Formula	Symmetry	Case	Theory	Remark	Result
Hf14Zr2Al3Sn3C8	P-1	-	ML-r²SCAN	-	Debye characteristic temperature 404 K
YSbSe3	P21/c	-	ML-r²SCAN	-	mass per unit volume 5.3 g/cm3
Ba2Ag6GaSi	C2/m	-	ML-r²SCAN	-	Debye velocity 1.8 km s⁻¹
Mg3Ga2In2	C2/m	-	ML-r²SCAN	-	ρλ product along the best axis 10 ×10⁻¹⁶ Ω m²
ordered Ga0.2Al0.8P	Imm2	-	ML-r²SCAN	-	hole polaron binding energy 22 meV
CH10Cl3MnNO2	P21/c	-	ML-r2SCAN+U	-	E(next same-spin CB) − E(lowest CB) 0.1 eV
TaCu6Pd4Au15	I4/mmm	-	ML-r²SCAN	-	average interband dielectric loss factor ε″ over the 800–2500 nm band 48
BaNa2Mg2MnS5	Cmcm	-	ML-r2SCAN shifted to the HSE06 gap	-	Abbe number (ν_d) 19
Pm-3m TiRu(110) on Fm-3m CaO(100)	-	-	ML-r2SCAN+rVV10 with HSE06 band edges	this method failed a lab check	hole injection barrier 3.8 eV
Ba3YInS6	R-3c	300 K	ML-r2SCAN+rVV10	-	anharmonic linewidth/frequency (heat-capacity-weighted, %) 2.4
NiRu2Te6	Fmm2	-	ML-r²SCAN	-	RMS Fermi velocity 2.6 ×10⁵ m/s
CsCu3S2	C2/m	-	ML-r²SCAN	-	gap to the next-higher conduction band 0.7 eV